Surrogate-model predictions for possibly hypothetical materials (not first-principles results).

ML-r²SCAN predicts that HfNb5 (#189) has an energy of formation of 0.06 eV per atom.